Q: What does ML-r2SCAN, quasi-harmonic to first order give for AgAu7Zn2 in I4/mmm?
A: The direction-averaged linear expansion coefficient α_L(300 K) computed with the r2SCAN functional is 18.2 10⁻⁶/K.

Q: What does ML-r2SCAN+U give for Ca2NiO3Br in C2221?
A: The predicted energy band gap is 0.37 eV.

Task: estimate the ML-HSE06 + spin-orbit coupling result for In0.5625Ga0.4375As0.8125P0.1875/In0.1875Al0.8125As0.6875Sb0.3125 on Si0.875Sn0.125(001) (remark: this method failed a lab check).
Answer: conduction band offset ΔE_c (positive if lower in In0.5625Ga0.4375As0.8125P0.1875) 0.51 eV

Task: estimate the ML-DFT (r2SCAN) result for a (10-10) slab of Cr4GaC2S in P-6m2.
Answer: surface energy γ 1.46 J/m²

Task: estimate the ML-r2SCAN+rVV10 result for a neutral La vacancy in LaMg2Sb2 in P-3m1 (La-rich).
Answer: defect formation enthalpy ΔH_f 2.15 eV

Q: What does ML-r2SCAN with HSE06 band edges give for Cu on β-Ga2O3(100) (remark: this method failed a lab check)?
A: The n-type Schottky barrier is 0.59 eV.

Task: estimate the ML-r2SCAN+rVV10 result for Im-3m Ta(110) on I-42d CuInS2(101) (remark: this method failed a lab check).
Answer: work per unit area to separate the interface into two free surfaces 3.06 J/m²

Task: estimate the ML-DFT (r2SCAN) result for a neutral O vacancy in CsLiWO4·H2O in Pbca (O-rich).
Answer: defect formation enthalpy ΔH_f 4.12 eV

Task: estimate the ML-DFT (r2SCAN) result for Ru2P on AlAs(001).
Answer: interface energy per unit area 0.96 J/m²

Q: What does ML-hybrid DFT (HSE06) give for Mg4Cd8Te3S9 in Cc?
A: The clamped-ion dielectric permittivity ε(∞) is 5.21.

Task: estimate the ML-r2SCAN+U result for YMnTeO6 in C2/c.
Answer: formation energy from the elements -2.31 eV per atom

Q: What does ML-DFT (r2SCAN) give for Ce3U2Cu25Sn5 in P-3m1?
A: The electrical resistivity at 300 K is 61 μΩ cm.

Q: What does ML-DFT (r2SCAN) give for MgBe8P6 in P21/m (at 300 K)?
A: The isotope-pure lattice thermal conductivity (LTC) is 7.2 W/mK.

Q: What does ML-r2SCAN with HSE06's shift give for glassy Sn–In–Te–Se (7 at.% Sn, 3 at.% In, 2 at.% Te and 88 at.% Se) (remark: a learned potential made the glass; this method failed a lab check)?
A: The predicted band gap energy by the Tauc method is 1.26 eV.

Task: estimate the ML-DFT (r2SCAN) result for Y3Rh7In2 in F-43m.
Answer: formation energy from the elements -0.69 eV per atom

Task: estimate the ML-hybrid DFT (HSE06) result for a (110) slab of MnTi4SnO12 in Cmmm (from the bulk band edges).
Answer: VBM depth below vacuum 8.48 eV